Approximate values: calculated results with some random noise added.

Turning to scandium incorporated on aluminum, gallium or indium sites at the interface between In<sub>0.5</sub>Al<sub>0.5</sub>P and the In<sub>0.5</sub>Ga<sub>0.5</sub>P(001) substrate (1.55×10¹⁴ cm⁻²), the approximate r²SCAN ΔE<sub>seg</sub> (In<sub>0.5</sub>Al<sub>0.5</sub>P bulk → interface) amounts to -0.01 eV.
Evaluating the ΔE<sub>seg</sub> (Al<sub>0.25</sub>Ga<sub>0.75</sub>N bulk → interface) for As in place of N at the interface of Al0.25Ga0.75N on GaN(0001) (2.85×10¹⁴ per cm²) with approximate r²SCAN gives about -0.3 eV.
The approximate r²SCAN value of the ΔE<sub>seg</sub> (InP bulk → interface) for substitutional Be on the Ga or In site at the In<sub>0.5</sub>Ga<sub>0.5</sub>As/InP(001) heterointerface (0.72×10¹⁴ cm⁻²) is about -0.21 eV.
Result for the GaP/Si(001) heterojunction with Cu incorporated interstitially at the interface (0.84×10¹⁴ cm⁻²), approximate r²SCAN level, E<sub>seg</sub> (from bulk Si): about 0.0 eV.
This section concerns substitutional Si on the Ga or In site at the In<sub>0.5</sub>Ga<sub>0.5</sub>P/GaAs(001) heterointerface (1.56×10¹⁴ cm⁻²), whose ΔE<sub>seg</sub> (GaAs bulk → interface) in approximate HSE06 is -0.15 eV.
Turning to interstitial O at the Ge/Si<sub>0.25</sub>Ge<sub>0.75</sub>(001) interface (1.59×10¹⁴ cm⁻²) (remark: the alloy is an ordered stand-in), the approximate HSE06 E<sub>seg</sub> (from bulk Ge) amounts to about -1.74 eV.
If you need the ΔE<sub>seg</sub> (In<sub>0.25</sub>Ga<sub>0.75</sub>As bulk → interface) for interfacial As-site Sb in the In<sub>0.25</sub>Ga<sub>0.75</sub>As/GaAs(001) heterostructure (1.56×10¹⁴ cm⁻²), approximate r²SCAN gives about -0.03 eV.
For H as an interstitial at the interface of In0.25Ga0.75As on GaAs(001) (1.56×10¹⁴ per cm²), the approximate HSE06 ΔE<sub>seg</sub> (GaAs bulk → interface) is about -0.1 eV.
Estimated E<sub>seg</sub> (from bulk Ge) for substitutional Mg on Ge or Si sites at the Ge/Si(110) interface (1.59×10¹⁴ cm⁻²) (approximate HSE06): 0.03 eV.
Q: What is the approximate r²SCAN ΔE<sub>seg</sub> (GaN bulk → interface) for substitutional Fe on the Ga or In site at the In<sub>0.25</sub>Ga<sub>0.75</sub>N/GaN(0001) heterointerface (2.85×10¹⁴ cm⁻²) (remark: a nearly equal site gives another shift)? A: about -0.06 eV.
The approximate r²SCAN result for the E<sub>seg</sub> (from bulk Si) of substitutional C on Ge or Si sites at the Ge/Si(111) interface (0.65×10¹⁴ cm⁻²) is -0.03 eV.
What does approximate r²SCAN give for the E<sub>seg</sub> (from bulk Si) of substitutional Sb on Ge or Si sites at the Si<sub>0.5</sub>Ge<sub>0.5</sub>/Si(001) interface (0.84×10¹⁴ cm⁻²) (remark: the alloy is an ordered stand-in)? about 0.04 eV.
Entry for substitutional Zn on the Ga or In site at the In<sub>0.25</sub>Ga<sub>0.75</sub>As/GaAs(001) heterointerface (1.56×10¹⁴ cm⁻²): approximate r²SCAN ΔE<sub>seg</sub> (GaAs bulk → interface) = -0.1 eV.
The short answer is that the approximate r²SCAN ΔE<sub>seg</sub> (In<sub>0.5</sub>Ga<sub>0.5</sub>P bulk → interface) for substitutional Se on the As or P site at the In<sub>0.5</sub>Ga<sub>0.5</sub>P/GaAs(001) heterointerface (1.56×10¹⁴ cm⁻²) is about -0.02 eV.
With the approximate r²SCAN functional, the E<sub>seg</sub> (from bulk Si) for substitutional Ge on the Si site at the GaP/Si(001) interface (0.84×10¹⁴ cm⁻²) works out to 0.0 eV.
